Estimated by a model fitted to DFT

V3Sn(100)/Fe2B(001)
functional: ML-r2SCAN+rVV10
W_sep: 5.1 J m-2

Ca(001) on Ta2C(01−12) (anti-CdI2 structure)
functional: ML-r2SCAN+rVV10
remark: this method has passed no lab check, and failed one on pairs that react
W_sep: 2.1 J m-2

Co2MnSn(100)/SnF3(100)
functional: ML-r2SCAN+rVV10
remark: this method failed a lab check: work of separation
W_sep: 1.3 J m-2

Nb(110) bonded to PbWO4(001)
functional: ML-r2SCAN+rVV10
remark: this method failed a lab check: a work of adhesion's change between two substrates
W_sep: 1.8 J m-2

Ag(001) on Al-ended AlB2(0001) (aluminium diboride structure)
functional: ML-r2SCAN+rVV10
remark: this method has passed no lab check, and failed one on pairs that react
W_sep: 2.2 J m-2

CoAl(110) bonded to Ti-terminated Ti2SC(0001)
functional: ML-r2SCAN+rVV10
remark: this method has passed no lab check, and failed one on pairs that react
W_sep: 4.6 J m-2

LuMg(110)/ZrRu(100)
functional: ML-r2SCAN+rVV10
W_sep: 4.5 J m-2

Os(10-11)/Cu15Si4(110)
functional: ML-r2SCAN+rVV10
W_sep: 4.8 J m-2